orthorhombic Y2NiPt (Amm2, #38), (1 1 1) face; ML-r2SCAN; adsorption energy of OOH by r2SCAN: 1.61 eV
cubic RbI (100)/tetragonal BaMoO4 (001); ML-r²SCAN+rVV10 (remark: this method failed a lab check); work of separation: 0.39 J/m²
orthorhombic Sc5HfV6 (Cmmm, #65); ML-r2SCAN; formation energy: 0.07 eV/atom
rhombohedral Rb2KP3O9 (R3, #146); ML-r2SCAN; electronic permittivity by r2SCAN: 2.20
trigonal Rb2LiAlCl6 (P-3m1, #164); ML-r²SCAN+rVV10; electron effective mass: 0.60 m_e
monoclinic BaBiVO5 (Cm, #8); ML-r²SCAN+rVV10; predicted band gap: 3.36 eV
C14 Laves phase TbTc2; ML-r2SCAN; formation energy: -0.21 eV/atom
MgSe0.0625S0.9375/In0.0625Al0.625Ga0.3125As on a (110) GaAs substrate; ML-HSE06+SOC (remark: this method failed a lab check); electron barrier from the first layer into the second: -0.09 eV
cubic Ca6TiO8 (Fm-3m, #225); ML-HSE06; electronic permittivity: 3.34
Pnnm FeSe2(101) on P41212 SiO2(100), fit 2; ML-r²SCAN+rVV10 (remark: this method failed a lab check); work of separation: 1.38 J/m²
Ta6SiC3 (P21/m), neutral C vacancy, C-rich; ML-r2SCAN; formation energy: 1.81 eV
β-Bi2O3/β-In0.5Al1.5O3 on a (−201) β-Ga2O3 substrate; an ML model of a dielectric-dependent hybrid+SOC (remark: this method failed a lab check); hole barrier from the first layer into the second: 1.29 eV
amorphous Si38La36Mg17Pt9 oxide; ML-r²SCAN+rVV10 (remark: a learned potential made the glass); density: 4.81 g/cm³
tetragonal LiAlSe2 (I-42d, #122); ML-HSEsol; predicted band gap: 3.92 eV
rhombohedral Li2SrZn2Ge2 (R-3m, #166), (0001) face; ML-r2SCAN; work function: 2.17 eV
monoclinic Ir6Ga2Hf (C2/m, #12); ML-r2SCAN; plasma frequency: 3.39 eV